Surrogate-model predictions

Q: What does surrogate r2SCAN+rVV10 give for Pm-3m LaPb3(100) on Pm-3m TmTl(100)?
A: The work of separation per unit area is 2.06 J/m².

Q: What does surrogate r2SCAN+rVV10 give for the SmRh (111)/Pd₂Si (0001) interface?
A: The work of separation per unit area is 3.13 J/m².

Q: What does surrogate r2SCAN+rVV10 give for P2/c InTaO4(010) on Pnma BaCl2(001)?
A: The work of separation per unit area is 0.67 J/m².

Q: What does surrogate r2SCAN+rVV10 give for CuZn (110)/K-ended cubic perovskite-type KMgF₃ (001) (remark: this method failed a lab check: a work of adhesion's change between two substrates)?
A: The interface separation energy is 0.28 J/m².